Surrogate-model predictions

monoclinic zirconia, Al_i migration, charge state +3 | surrogate r²SCAN | migration barrier 2.25 eV
diamond-cubic carbon, Zr_i migration, charge state +4 | estimated r²SCAN | migration barrier 2.54 eV
hexagonal lanthanum oxide, Br_i migration, charge state +1 | estimated r²SCAN | migration barrier 1.12 eV
SiC (P63mc), Co migration by the interstitial mechanism, 4H, charge 0 | estimated r²SCAN | migration barrier 1.57 eV
wurtzite aluminum nitride (P6_3mc), nearest-neighbor C_Al–O_i pair | ML-predicted HSE (remark: shallow levels aren't counted) | transition level ε(+1/-1) measured from the VBM 2.35 eV
wurtzite zinc oxide (P6_3mc), nearest-neighbor H_i–Mn_i pair | ML-estimated HSE | binding energy for H_i^• + Mn_i^• -> (H_i–Mn_i)^•• (positive = bound) -0.13 eV
HfO2 (P21/c), Ni migration by the interstitial mechanism, monoclinic, charge +1 | ML-estimated r²SCAN | migration barrier 2.6 eV
diamond-cubic Ge (Fd-3m), interstitial H next to interstitial Na | ML-HSE | binding energy for H_i′ + Na_i^• -> (H_i–Na_i)^× (positive = bound) 0.84 eV